Rough figures, taken from calculations and perturbed at random

At the approximate r2SCAN level, vacancy-mediated Sc diffusion in TiO2 (P42/mnm) (rutile, on Ti's site, paired with a vacancy of Ti, charge -5) (remark: The guest and the vacancy have formal charges of one sign, so they may repel, and be kept together only by the definition) shows a long-range migration barrier (in all three dimensions) of 1.99 eV.
According to approximate r2SCAN, diffusing Co interstitials [+3] in rhombohedral LiTaO3 (remark: At the highest saddle the closed shell isn't the lowest electronic state; If the spin changes on the way, to 2 unpaired electrons, the barrier in r2SCAN could be as low as 1.93 eV; If the spin changes on the way, to 2 unpaired electrons, the barrier in HSE06 could be as low as 1.76 eV; If the spin changes on the way, to 4 unpaired electrons, the barrier in r2SCAN in the smaller cell could be as low as 2.35 eV) has an energy barrier for diffusion (excluding formation) (in all three dimensions) of 2.77 eV.
According to approximate r2SCAN, Mn_int in the +1 charge state in GeO2 (rutile, unpaired electrons: 4) (remark: At the lowest form or the saddle a carrier is only weakly bound, and spreads over much of the supercell) has a hopping barrier for long-range diffusion (along [0 0 1]) of 1.45 eV.
At the approximate r2SCAN level, interstitial Ar [0] in GaSb (F-43m) (zinc-blende) shows an energy barrier for diffusion (excluding formation) (in all three dimensions) of 1.22 eV.
According to approximate r2SCAN, Cl(i) in charge state +1 in ZrO2 (P21/c) (monoclinic) (remark: The r2SCAN search in 96 sites also met a path whose top is at only about 1.2 eV) has a rate-limiting migration barrier (within the (1 0 0) plane) of 2.14 eV.
At the approximate r2SCAN level, the Pt interstitial, q = 0 in GaN (wurtzite) shows a kinetic barrier to long-range diffusion (within the (0 0 1) plane) of 0.94 eV.
At the approximate r2SCAN level, Cu migration by the interstitial mechanism in Al2O3 (R-3c) (corundum, charge +1) shows an energy barrier for diffusion (excluding formation) (within the (0 0 1) plane) of 2.08 eV.
At the approximate HSE06 level, As_i in the +3 charge state in Ga2O3 (β-phase) shows a kinetic barrier to long-range diffusion (along [0 1 0]) of 0.46 eV.
According to approximate r2SCAN, interstitial Pt atoms [0] in zinc-blende InP has a migration energy (in all three dimensions) of 0.81 eV.
According to approximate r2SCAN, interstitial Ge diffusion in Cu2O (Pn-3m) (cuprite, charge +2) has a migration barrier (in all three dimensions) of 0.1 eV.
According to approximate r2SCAN, interstitial titanium diffusion in Ge (Fd-3m) (diamond-cubic, charge +1, unpaired electrons: 3) has a diffusion barrier (in all three dimensions) of 1.36 eV.
At the approximate r2SCAN level, Zr atom at an interstitial site in the +4 charge state in hexagonal La2O3 shows an activation energy for migration (within the (0 0 1) plane) of 1.31 eV.